# Learned estimates of DFT results for materials that may not exist (not calculations)

Task: estimate the ML-r2SCAN+U result for SrCu2Si2O7 (space group Pnma).
Answer: K_0 93 GPa

Task: estimate the ML-r²SCAN result for Sc5CoGa2 (space group Pbam, no. 55).
Answer: K_0 76 GPa